{"compound": "Zn24In4Te27S3", "space_group": "P1", "system": "Al at the Zn position (AlZn)", "method": "ML-HSE06 hybrid DFT", "remark": "further charges may be stable", "(+1/0) charge transition level above the VBM [eV]": 1.75}
{"compound": "amorphous C61Si39 at 2.153 g/cm³", "method": "ML-r²SCAN+rVV10", "remark": "a learned potential made the glass", "Young's modulus (Y) [GPa]": 164}
{"compound": "CsNi", "space_group": "Pm-3m", "method": "ML-r2SCAN meta-GGA", "shear modulus [GPa]": 7.4}
{"compound": "BaY2Hf4S12", "space_group": "C2/m", "method": "ML-r²SCAN+rVV10", "hole effective mass m_p* [mₑ]": 0.95}